Crystal, Symmetry, Case, Theory, Remark, Result
TiYCu3, P6/mmm, -, ML-r2SCAN, -, intraband plasma frequency 3.38 eV
Fe₃Ag₅, "Cmmm, #65", (131) face, ML-RPBE, -, energy of hydrogen adsorption with the revised Perdew–Burke–Ernzerhof (RPBE) functional -0.25 eV
"β-Al₀.₅In₀.₂₅Ga₁.₂₅O₃/β-AlGaO₃, coherently strained to (001)-oriented β-In₀.₅Ga₁.₅O₃", -, -, an ML model of a dielectric-dependent hybrid with spin–orbit coupling, this method failed a lab check, ΔE_v (β-Al₀.₅In₀.₂₅Ga₁.₂₅O₃ relative to β-AlGaO₃) 0.16 eV
InSb₂S₄H, "C2/m, #12", (201) face, ML-r2SCAN, -, surface energy 0.17 J/m^2
"β-Ba₂TiO₄(101̄) on perovskite GdScO₃(001), fit 2", -, -, ML-r2SCAN+rVV10 with HSE06 band edges, 4f levels left out, ΔE_v (Ba₂TiO₄ relative to GdScO₃) -0.64 eV
Mg3AsBr3, Pm-3m, at 300 K, ML-r2SCAN+rVV10, -, κ_L (isotopically pure) 3.6 W/m-K
amorphous Hf59La21Ge10Si10 oxide, -, -, ML-r2SCAN+rVV10, a learned potential made the glass, gravimetric density 7.53 g cm⁻³
Ca6SnNb4O18, R-3m, "Tm on Ca's site, in the growth that favours it most", ML-r2SCAN with HSE06 band edges, further charges may be stable, ΔH_f (E_F = E_VBM + E_g/2) -0.66 eV
In0.875Al0.125As/In0.3125Al0.125Ga0.5625As on AlAs0.875Sb0.125(001), -, -, ML-HSE06 with spin–orbit coupling, this method failed a lab check, ΔE_v (In₀.₈₇₅Al₀.₁₂₅As relative to In₀.₃₁₂₅Al₀.₁₂₅Ga₀.₅₆₂₅As) 0.18 eV
Ga(010) on WC-ended W2C(110) (ζ-Fe2N structure), -, -, ML-r2SCAN+rVV10, this method failed a lab check, interface separation energy 3.03 J/m^2
Mn₂Nb₄Pd₂S₃, "Pmmm, #47", -, ML-r2SCAN, -, ρ(300 K) 95 μΩ-cm
Cs₁₆Nb₈Cu₇AgAs₄Se₂₈, "P2₁/c, #14", -, ML-r2SCANh, -, predicted band-gap energy 1.99 eV
GeVO₄, "I4₁/amd, #141", "(100) face, from the bulk band edges", ML-HSE06, -, ionization energy 7.57 eV
non-crystalline (Al₂O₃)₀.₃₅₂(GeO₂)₀.₆₂₁(Y₂O₃)₀.₀₂₈, -, -, ML-r2SCAN, a learned potential made the glass, energy of formation per atom -2.66 eV/atom
a-SiO₂/a-HfO₂ (oxide layer: 75% Ra + 25% Sc), -, -, ML-r2SCAN, a learned potential made the glass; this method failed a lab check; the HfO2 is largely crystalline, threshold voltage shift -0.915 V
non-crystalline (Al₂O₃)₀.₃₁(HfO₂)₀.₅₉₂(Ta₂O₅)₀.₀₉₉, -, -, ML-r2SCAN with HSE06's shift, a learned potential made the glass; this method failed a lab check, predicted optical gap E_opt from Tauc extrapolation 5.10 eV